Surrogate-model predictions

4H-silicon carbide, defect pair of an Al dopant on a Si site and a Cr interstitial defect | surrogate HSE | binding energy (positive if they attract) (Al_Si(-1) + Cr_i(0) → Al_Si–Cr_i(-1)): 0.28 eV
baddeleyite (zirconium dioxide), defect pair of an As dopant on a Zr site and a W dopant on a Zr site | estimated HSE | binding energy (positive if they attract) (As_Zr(-1) + W_Zr(0) → As_Zr–W_Zr(-1)): 0.12 eV
ferroelectric orthorhombic hafnia, defect pair of an I dopant on an O site and a Hf vacancy | surrogate HSE | binding energy (positive if they attract) (between neutral defects): 7.83 eV
rocksalt magnesia, defect pair of a Ca dopant on a Mg site and Mg on the O site | ML-estimated HSE | binding energy (positive if they attract) (Ca_Mg(0) + Mg_O(+2) → Ca_Mg–Mg_O(+2)): 0.41 eV
wurtzite GaN [P63mc], Ba on Ga's site next to Sn on Ga's site | ML-estimated HSE | binding energy (positive if they attract) (Fermi level at the valence band's top): -0.24 eV
α-quartz germania, defect pair of a C dopant on a Ge site and a Ta dopant on a Ge site | surrogate HSE | binding energy (positive if they attract) (C_Ge(0) + Ta_Ge(+1) → C_Ge–Ta_Ge(+1)): 0.43 eV
carbon [Fd-3m], defect pair of a C vacancy and a F interstitial defect | ML-estimated HSE | binding energy (positive if they attract) (v_C(+2) + F_i(-1) → v_C–F_i(+1)): 5.55 eV
diamond cubic silicon [Fd-3m], defect pair of a Cu interstitial defect and a Na interstitial defect | ML-HSE | binding energy (positive if they attract) (Cu_i(0) + Na_i(+1) → Cu_i–Na_i(+1)): 0.18 eV
rhombohedral LAO [R-3c], defect pair of a Be dopant on an Al site and a N interstitial defect | ML-HSE | binding energy (positive if they attract) (Be_Al(-1) + N_i(+2) → Be_Al–N_i(+1)): 1.47 eV
alpha-quartz silicon dioxide [P3221], defect pair of a B dopant on a Si site and a Br dopant on an O site | ML-estimated HSE | binding energy (positive if they attract) (B_Si(-1) + Br_O(-1) → B_Si–Br_O(-2)): -0.26 eV
beta-Ga2O3 [C2/m], La on Ga's site next to Zn on Ga's site | ML-HSE | binding energy (positive if they attract) (La_Ga(0) + Zn_Ga(0) → La_Ga–Zn_Ga(0)): 0.33 eV
zincblende Si0.5Ge0.5, defect pair of a C dopant on a Ge site and a Pd dopant on a Si site, alloy in an ordered configuration | estimated HSE | binding energy (positive if they attract) (between neutral defects): 0.52 eV
HfZrO4 [Pc], Ga on Hf's site next to Si on O's site, an ordered alloy | ML-predicted HSE | binding energy (positive if they attract) (Ga_Hf(-1) + Si_O(-2) → Ga_Hf–Si_O(-3)): 0.8 eV
beta-Si3N4 [P63/m], Mg on Si's site next to Sn on Si's site | ML-HSE | binding energy (positive if they attract) (Mg_Si(-2) + Sn_Si(-2) → Mg_Si–Sn_Si(-4)): -1.43 eV
zincblende gallium antimonide, defect pair of a Se dopant on a Sb site and a Sb interstitial | surrogate HSE | binding energy (positive if they attract) (Se_Sb(+1) + Sb_i(-1) → Se_Sb–Sb_i(0)): 0.83 eV
wurtzite ZnO [P63mc], Ga on Zn's site next to Hf on Zn's site | ML-estimated HSE | binding energy (positive if they attract) (Fermi level at the conduction band's bottom): -0.87 eV